Properties predicted by machine learning for known or invented materials

AlN/InxAl1−xSb (x = 0.25) heterojunction, strained to InP (001)
functional: ML-HSE06+SOC
remark: this method failed a lab check
valence-band offset (first layer minus the second layer): -1.85 eV

Zr3Mg/amorphous Al2O3 interface
functional: ML-r²SCAN
remark: a learned potential made the glass; this method failed a lab check
effective work function of the metal on the dielectric: 3.49 eV